compound; symmetry; method; heat of formation [eV atom⁻¹]
Sn9Ag8TcCa6Sc3; Imm2; ML-r²SCAN; -0.49
YPd4CuAg2; P4/mmm; ML-r²SCAN; -0.39
Ni2Zr3O8; R-3m; ML-r²SCAN+U; -2.81
Ga8CuSc2; P4/mmm; ML-r²SCAN; -0.37
HfTi3; Pm-3n; ML-r²SCAN; 0.11
In3Te12IrPd8; P-3m1; ML-r²SCAN+rVV10; -0.37
BiGaIn4; P-3; ML-rev-vdW-DF2; 0.05
In2FeSe3S; P63/mmc; ML-r²SCAN+rVV10; -0.56